Machine-learning estimates, not calculations

quartz (silica) [P3_221], Na-Ag pair (Na_i–Ag_Si) / ML-estimated HSE06 (remark: shallow levels aren't counted) / (0/-1) thermodynamic transition level above the valence band edge: 2.23 eV
HfO2 (hafnium oxide) [Pca2_1], Na-Y pair (Na_i–Y_Hf) / ML-predicted HSE06 (remark: shallow levels aren't counted) / (0/-2) thermodynamic transition level above the valence band edge: 5.72 eV
AlN (aluminum nitride), Be-Ba pair (Be_Al–Ba_Al) / surrogate HSE06 (remark: shallow levels aren't counted) / (0/-1) thermodynamic transition level above the valence band edge: 1.51 eV